At the ML-DFT (r2SCAN) level, tetragonal NiSn5 (I4/mcm, tetragonal) shows a least unscreened plasma energy over polarisations of 5.25 eV.

According to ML-DFT (r2SCAN), Ni3AgPt4 (I4/mmm) has a least unscreened plasma energy over polarisations of 5.03 eV.

According to ML-DFT (r2SCAN), CoRhSe4 (P4/nmm) has a least unscreened plasma energy over polarisations of 2.33 eV.

According to ML-DFT (r2SCAN), Zr6PdIr5 (Immm) has a least unscreened plasma energy over polarisations of 3.89 eV.

According to ML-DFT (r2SCAN), orthorhombic Sc5AlSi2 (Pbam, orthorhombic) has a least unscreened plasma energy over polarisations of 1.70 eV.

At the ML-DFT (r2SCAN) level, orthorhombic LaCu2Al4Si (Pmm2, orthorhombic) shows a least unscreened plasma energy over polarisations of 2.58 eV.

At the ML-DFT (r2SCAN) level, Zr6NiBi2 (P-62m) shows a least unscreened plasma energy over polarisations of 1.58 eV.

At the ML-DFT (r2SCAN) level, tetragonal Ti3Pd (P4/mmm, tetragonal) shows a least unscreened plasma energy over polarisations of 3.01 eV.

According to ML-DFT (r2SCAN), hexagonal Zr5CSb3 (P63/mcm, hexagonal) has a least unscreened plasma energy over polarisations of 1.96 eV.

At the ML-DFT (r2SCAN) level, tetragonal UCuC2 (P4/nmm, tetragonal) shows a least unscreened plasma energy over polarisations of 1.40 eV.

According to ML-DFT (r2SCAN), tetragonal Ca5Au4Ga (P4/mmm, tetragonal) has a least unscreened plasma energy over polarisations of 5.11 eV.

According to ML-DFT (r2SCAN), orthorhombic Cu2GaNi2 (Amm2, orthorhombic) has a least unscreened plasma energy over polarisations of 4.93 eV.

At the ML-DFT (r2SCAN) level, tetragonal HfAu9Bi2 (P4/mmm, tetragonal) shows a least unscreened plasma energy over polarisations of 3.60 eV.

According to ML-DFT (r2SCAN), Sc2PdZnAl6 (P4mm) has a least unscreened plasma energy over polarisations of 3.06 eV.

At the ML-DFT (r2SCAN) level, Y2NiRhGe4 (Pmc21) shows a least unscreened plasma energy over polarisations of 2.36 eV.

At the ML-DFT (r2SCAN) level, tetragonal Y5Ir4Pd (P4/mmm, tetragonal) shows a least unscreened plasma energy over polarisations of 3.72 eV.

According to ML-DFT (r2SCAN), monoclinic Ti4Fe2Ga5 (P2/m, monoclinic) has a least unscreened plasma energy over polarisations of 2.23 eV.

According to ML-DFT (r2SCAN), tetragonal LaMg2AlSn (I4mm, tetragonal) has a least unscreened plasma energy over polarisations of 3.20 eV.

According to ML-DFT (r2SCAN), rhombohedral Ba3Al7Zn3Ga2Ir3 (R-3m, rhombohedral) has a least unscreened plasma energy over polarisations of 2.15 eV.

According to ML-DFT (r2SCAN), rhombohedral Zr6GaPbC4 (R-3, rhombohedral) has a least unscreened plasma energy over polarisations of 1.63 eV.

According to ML-DFT (r2SCAN), tetragonal CdCuAl4 (I4/mcm, tetragonal) has a least unscreened plasma energy over polarisations of 5.29 eV.

According to ML-DFT (r2SCAN), orthorhombic YPtGa4 (Pmma, orthorhombic) has a least unscreened plasma energy over polarisations of 3.44 eV.

According to ML-DFT (r2SCAN), monoclinic Ba12CaNbAg6Pd5 (Cm, monoclinic) has a least unscreened plasma energy over polarisations of 1.31 eV.

According to ML-DFT (r2SCAN), La2Rh2Sb (Immm) has a least unscreened plasma energy over polarisations of 2.15 eV.

According to ML-DFT (r2SCAN), LaTi4N6 (Cmcm) has a least unscreened plasma energy over polarisations of 1.09 eV.

According to ML-DFT (r2SCAN), orthorhombic Ca2SePdZn (Imm2, orthorhombic) has a least unscreened plasma energy over polarisations of 2.09 eV.

According to ML-DFT (r2SCAN), rhombohedral AgTi2S4 (R-3m, rhombohedral) has a least unscreened plasma energy over polarisations of 1.04 eV.

According to ML-DFT (r2SCAN), tetragonal ZrIrC2 (P4/nmm, tetragonal) has a least unscreened plasma energy over polarisations of 4.11 eV.

According to ML-DFT (r2SCAN), Zr30In5BBi18 (P-3m1) has a least unscreened plasma energy over polarisations of 1.65 eV.

At the ML-DFT (r2SCAN) level, Sr3MgCu3Bi4Ir4 (Pmm2) shows a least unscreened plasma energy over polarisations of 1.97 eV.

According to ML-DFT (r2SCAN), rhombohedral La2Al7Fe18Au7 (R3m, rhombohedral) has a least unscreened plasma energy over polarisations of 2.53 eV.

According to ML-DFT (r2SCAN), tetragonal Sc5Mg2Mn2In (P4/mbm, tetragonal) has a least unscreened plasma energy over polarisations of 1.88 eV.